ML-HSE06 gives NaBr·2H2O in P2_1/c a high-frequency dielectric constant of 2.28.

ML-r²SCAN predicts that Ga2Sr2Te5 in Cc has an electronic contribution to the dielectric constant from r2SCAN of 7.45.

ML-r2SCAN+U and HSE06 predicts that RuCoF6 in R-3 has a high-frequency dielectric constant of 2.80.

ML-r2SCAN and r2SCAN+rVV10 gives Al2SiS in Fmm2 a high-frequency dielectric constant of 8.8.

ML-r²SCAN predicts that Ba(SCN)Br in P21/c has an electronic contribution to the dielectric constant from r2SCAN of 3.27.

ML-HSE06 gives Bi3VAl2Ba4O15 in P1 a high-frequency dielectric constant of 4.34.

ML-HSE06, on the structure from r2SCAN+rVV10 predicts that InAsTe3 in C2/m has an ε∞ (HSE06) of 14.0.

ML-r²SCAN gives Os3Ba4CN8 in P-1 a high-frequency dielectric constant of 6.48.

ML-r²SCAN gives InFe3O6 in Cmc2_1 an electronic contribution to the dielectric constant from r2SCAN of 5.49.

ML-r²SCAN predicts that MoO2Br2 in Cc has an electronic contribution to the dielectric constant from r2SCAN of 5.07.

ML-r²SCAN predicts that TaAlO4 in C2/c has an electronic contribution to the dielectric constant from r2SCAN of 4.12.

ML-HSE06 gives CaEuCN2Br2 in Cm a high-frequency dielectric constant of 3.31.

ML-r²SCAN gives Ag2BaSiSeS3 in P1 an electronic contribution to the dielectric constant from r2SCAN of 5.84.

ML-HSE06 gives Ti2Fe2TePb5O15 in P2_1/m a high-frequency dielectric constant of 5.79.

ML-HSE06 predicts that Cd5Zn2Be5N8 in Pmmn has a high-frequency dielectric constant of 6.47.

ML-r²SCAN predicts that Sr3P2O8 in P2_1/c has an electronic contribution to the dielectric constant from r2SCAN of 2.71.